Machine-learning estimates, not calculations

ML-r2SCAN+rVV10 run on fcc Ni(110)/hexagonal Ti(0001) finished: separation work = 5.8 J/m²
ML-r2SCAN+rVV10 run on hexagonal ZnO(11-20)/cubic SrMnO3(100) finished: separation work = 2.7 J/m²
ML-r2SCAN+rVV10 run on P63/mcm Ta5N6(0001) on Fm-3m K2O(111) (remark: this method failed a lab check: work of separation) finished: separation work = 1.5 J/m²
ML-r2SCAN+rVV10 run on L12 Ni3Si(100)/trigonal Ta2C(10-10) finished: separation work = 6 J/m²
ML-r2SCAN+rVV10 run on Fm-3m Co(111) on P63/mmc Be(0001) finished: separation work = 4.5 J/m²
ML-r2SCAN+rVV10 run on cubic CoGa(110)/cubic HfO2(111) (remark: this method failed a lab check: work of separation) finished: separation work = 0.7 J/m²
ML-r2SCAN+rVV10 run on rock-salt PaAs(100)/monoclinic ZrO2(111) (remark: this method failed a lab check: work of separation) finished: separation work = 1.5 J/m²
ML-r2SCAN+rVV10 run on fcc Au(100)/hexagonal Be(10-10) finished: separation work = 3 J/m²
ML-r2SCAN+rVV10 run on Sr(111)/TiC(110) stack (remark: this method has passed no lab check, and failed one on pairs that react) finished: ideal work of separation (W_sep) = 2.4 J/m²
ML-r2SCAN+rVV10 run on tetragonal MoO2(101)/bcc Nb(110) finished: separation work = 3.8 J/m²
ML-r2SCAN+rVV10 run on orthorhombic NiSi(111)/tetragonal Ta5Si3(101) finished: separation work = 4.3 J/m²
ML-r2SCAN+rVV10 run on Y(0001)/HfGeO4(001) stack (remark: this method failed a lab check: a work of adhesion's change between two substrates) finished: ideal work of separation (W_sep) = 3.7 J/m²
ML-r2SCAN+rVV10 run on Fm-3m ZrN(100) on P-3m1 ZrS2(0001) (remark: this method failed a lab check: work of separation) finished: separation work = 1.6 J/m²
ML-r2SCAN+rVV10 run on trigonal SrMg2Sb2(0001)/rhombohedral KYS2(0001) finished: separation work = 0.2 J/m²
ML-r2SCAN+rVV10 run on β-Ta2N(0001)/hexagonal BeO(0001)A (remark: this method failed a lab check: work of separation) finished: separation work = 3.6 J/m²
ML-r2SCAN+rVV10 run on Pnma CaZrO3(001) on I-42d ZnGeAs2(110) finished: separation work = 1.1 J/m²